Estimates, from a fitted model

Columns: ML-estimated melting point [K]; ML-estimated thermal conductivity κ [W/(cm K)]; ML-estimated Debye temperature [K]
Nb0.2Ta0.8Cl5 = 501 0.0092 150
Be2PbSe2S = 1276 0.0141 245
K4SnHg2ICl9 = 639 0.00390 148
LaSb2S2I5 = 757 0.00483 134
NaScTa3I15Cl4 = 681 0.0053 112
EuBr3 = 879 0.0114 149
MoIn4 = 1076 0.050 240
SnCuScSe3 = 1198 0.0108 230